compound; space group; system; functional; remark; result
monoclinic barium metatantalate (10-1) surface; C2/m; from the bulk band edges; ML-HSE06; -; ionization potential (IP) 7.8 eV
monoclinic SnNbO3; P2/c; -; ML-r²SCAN; -; formation enthalpy -2.2 eV per atom
monoclinic Sr3Y2Al14Cu9Ag3; P21/m; -; ML-r²SCAN; -; Drude plasma frequency 4.0 eV
cubic Pb2CaMoO6; Fm-3m; -; ML-r2SCAN+U; -; incompressibility 120 GPa
monoclinic SrAgAu (11-1) surface; C2/m; -; ML-r²SCAN; -; surface formation energy 0.7 J/m²
orthorhombic MoTi2P3; Immm; -; ML-r²SCAN; -; electron-phonon resistivity at 300 K 42 μΩ·cm
cubic Ti5Ni8Ga3; Pm-3m; -; ML-r²SCAN; -; predicted bandgap 0.0 eV
a-S0.35Ge0.28Se0.26Te0.11; -; -; ML-HSE06; a learned potential made the glass; predicted bandgap without tail states 2.4 eV
R-3m RbHoS2(0001) on C2/c Sb2Se3O10(100); -; -; ML-r2SCAN+rVV10 with HSE06 band edges; 4f levels left out; valence-band edge of RbHoS2 above that of Sb2Se3O10 3.7 eV
Cs2Rb3AsPd2F18; P3m1; -; ML-r²SCAN; -; electron effective mass 11 mₑ
SrMn(SeO4)2; P1; -; ML-r2SCAN+U; -; mh* 13 mₑ
BeFeSn2O6; P1; -; ML-HSE06; -; predicted bandgap 1.5 eV
largely disordered NbZr on amorphous ZrO2 with 2 O/nm² between them; -; -; ML-r²SCAN; a learned potential made the glass; work of separation with slabs frozen at the interface geometry 4.0 J/m²
monoclinic Bi2NiSnO6; Cm; -; ML-r2SCAN+U; -; electron effective mass 0.5 mₑ
FePt(101) (P4/mmm) deposited on CaMgC2O6(10-14) (R-3); -; -; ML-r2SCAN+rVV10 with HSE06 band edges; this method failed a lab check; electron barrier height 3.1 eV
Nd; P63/mmc; (10-11) surface; an ML model of the study of adsorption in HSE06+D4 (starting from r2SCAN's structures); -; ΔE_ads(OH) at the HSE06-D4 level -2.6 eV
tetragonal SbPd5Rh2; P-4m2; -; ML-r²SCAN; -; formation enthalpy -0.1 eV per atom
Tb4AgSbO4; I4/mmm; Sb and Tb on each other's sites, charge: 0; ML-r²SCAN; -; ΔE for site exchange of a nearby atom pair 7.2 eV
YNb4Se8; P63/mmc; (21-30) surface; ML-r2SCAN+rVV10; -; E_vac − EF 4.6 eV
tetragonal Mg2VF6; P42/mnm; -; ML-r²SCAN; without LO-TO splitting; highest optical phonon frequency at Γ 560 cm-1
Ba2(O2)3; C2/m; -; ML-r2SCAN, quasi-harmonic to first order; -; direction-averaged linear expansion coefficient αL(300 K) computed with the r2SCAN functional 26 ppm/°C
Gd3Y13O23; P3m1; (0001) surface, from the bulk band edges; ML-r²SCAN; -; ionization potential (IP) 3.2 eV
rhombohedral InNbF6; R-3; -; ML-r²SCAN; -; electron effective mass 11 mₑ
monolayer PdS2 on Sn(101); -; -; ML-r2SCAN+rVV10; -; unrelaxed interfacial cleavage energy 0.4 J/m²